Estimates, from a fitted model

For each compound: ML-estimated lattice part of the thermal conductivity [W/m·K]; ML-estimated bulk modulus [GPa]
Cs2Hg3Ge2O8: 0.80, 47.5
ZrNiGa: 7.4, 149
LaRe2As2: 5.1, 127
Nb0.8Co0.2Ni0.8Sb: 3.05, 134
P0.02As0.98: 4.29, 36.2
BiFeZrLa2P4: 2.39, 87
GeTeO: 2.84, 21.3
Cu2ZnTe2: 1.78, 54